Estimates, from a fitted model

For each compound: ML-estimated lattice thermal conductivity [W/(m K)]; ML-estimated thermal conductivity [W m⁻¹ K⁻¹]
Cu1.06Mn0.9506Mg0.0294As0.96 (copper manganese magnesium arsenide) (Pnma, no. 62): 2.37 2.61
intermetallic BaHgBi2 (I4/mmm, no. 139): 0.85 9.1
GaGeTe2.7S0.3: 1.19 0.91
S3SbSi (R-3, no. 148): 2.10 1.56
intermetallic Lu0.9Sc0.1SnAu: 5.5 3.48
CsNdMgTe3 (cesium neodymium magnesium telluride): 0.98 0.80
CeOs4N12 (cerium osmium nitride) (Im-3, no. 204): 16.2 15.2
intermetallic Ta2SnW: 7.4 13.7
intermetallic CuGa3: 1.98 54
FeNiCu6: 6.5 66
Eu0.864Yb0.096Fe4Sb11.94: 1.47 1.67
TaCoIn: 5.7 7.2
Na2SnSe3 (sodium tin selenide): 0.85 0.97
Ni23Te6 (nickel telluride): 3.42 15.8
intermetallic EuV2Bi2 (P-3m1, no. 164): 4.11 3.60
Cr0.85Ga0.15TlSe2 (chromium gallium thallium selenide): 0.82 0.74